Within ML-r²SCAN, RbHfAsS (space group P3221) is found to have an orientation-averaged linear expansion coefficient α(300 K) of 14 10⁻⁶/K. hafnium niobium oxide glass (Hf0.91Nb0.09O2.045) was studied in ML-r2SCAN+rVV10 (remark: a learned potential made the glass), where its ρ equals 9.1 g/cc. ZnS(001) contacted by ZrCr2 was studied in ML-r²SCAN, where its interface energy per unit area equals -0.2 J m⁻². Within ML-r²SCAN, Na2PdP2O7 (100) (space group #15) is found to have a specific surface energy of 0.4 J m⁻². The (221) surface of CaGd2B2O7 (space group P-4b2) (from the bulk band edges) was studied in ML-r2SCAN+U, where its ionization potential equals 6.1 eV. Sr2SiS2Se2 (space group #11) was studied in ML-r2SCAN and r2SCAN+rVV10, where its high-frequency relative permittivity equals 4.8. Within ML-r2SCAN+D4, Pd4Hg5Te (space group #115) is found to have a shear modulus of 18 GPa. Within ML-HSE06, Mn on V's site in NbVS3 (space group P6322) (remark: further charges may be stable) is found to have a trap level Et − Ev (+/0) of 0.0 eV. Within ML-r²SCAN, the thorium–cerium anti-site defect pair in CeTh7O16 (space group #69) (charge: 0) is found to have a swap energy ΔE_swap for two nearby atoms of -0.1 eV. Ti4O5N2 (space group I4cm) was studied in ML-r²SCAN, where its lattice contribution to the thermal conductivity at 300 K (directional average, single isotope per element, r2SCAN + BTE) equals 5 W/(m K). Within ML-r²SCAN, HfPt4 (space group #65) is found to have a room-temperature resistivity of 14 μΩ-cm. Within ML-r2SCAN+rVV10 with HSE06 band edges, the NaCl(110) [Fm-3m]/CaTiO3(100) [Pm-3m] interface, coincidence cell 2 is found to have an Ev(NaCl) - Ev(CaTiO3) of -0.9 eV. Within ML-r2SCAN with HSE06 band edges, interstitial H in Zn3InGaO6 (space group R3m) (in the growth that favours it most) (remark: further charges may be stable) is found to have a ΔHf (EF = E_VBM + Eg/2) of 0.1 eV. Within ML-r2SCAN with HSE06's shift, tantalum silicon lanthanum oxide glass (Ta0.58Si0.28La0.14O2.22) (remark: a learned potential made the glass; this method failed a lab check) is found to have an estimated optical gap E_opt from Tauc extrapolation of 4.9 eV. Within ML-DD-RSH-CAM with spin-orbit coupling, GeTeS (space group I212121) is found to have an estimated Eg of 1.7 eV. Within ML-r²SCAN, Er3Ni6Ga2 (space group #156) is found to have an intraband plasma frequency of 2.3 eV. Within ML-HSE06, Ga2CS (001) (space group #122) (from the bulk band edges) is found to have an ionization potential of 5.5 eV. Within ML-RPBE, Au3Pb (100) (space group #139) is found to have a H adsorption energy (RPBE) of 0.3 eV. BP(001) contacted by HfZn2 was studied in ML-r²SCAN, where its interface energy per unit area equals 0.9 J m⁻². Silicon replacing aluminum (Si_Al) in Sr3AlSb3 (space group #64) was studied in ML-DD-RSH-CAM (remark: further charges may be stable), where its trap level Et − Ev (+/0) equals 1.0 eV. Within ML-r2SCAN+rVV10 with HSE06 band edges, Fd-3m C(111) on Pnma AlO2H(100) is found to have an Ev(C) - Ev(AlO2H) of 2.2 eV. Within ML-r²SCAN, CsPd3Mo10S26 (space group #6) is found to have a bulk modulus K of 31 GPa. In0.1875Ga0.8125As0.6875Sb0.3125/Zn0.375Cd0.625S0.4375Se0.5625 on InAs(001) was studied in ML-HSE06 + spin-orbit coupling (remark: this method failed a lab check), where its Ev(In0.1875Ga0.8125As0.6875Sb0.3125) - Ev(Zn0.375Cd0.625S0.4375Se0.5625) equals 1.2 eV. Ti2V4O9 (space group #165) (calculated at 300 K) was studied in ML-r2SCAN+U, where its lattice contribution to thermal conductivity in the isotopically pure limit equals 14 W/(m K).